Approximate values from a learned model for real and hypothetical materials

ML-r2SCAN gives SrSc2Pt3 (P4/mmm) a 66 component of the elastic stiffness tensor in Voigt notation of 43.6 GPa.
ML-r2SCAN gives intermetallic CoNiRhZn (No. 216) a degree of spin polarization of the current of 65 %.
ML-r²SCAN+rVV10 shifted to the HSE06 gap gives Na3LaGa2Te6 (sodium lanthanum gallium telluride) (No. 12) a predicted absorption threshold measured from the band-gap energy of 0.401 eV.
ML-r²SCAN+rVV10 predicts that Sr8Eu4As4I3Cl9 (No. 123) has a hyperbolic window width of 0.000 eV.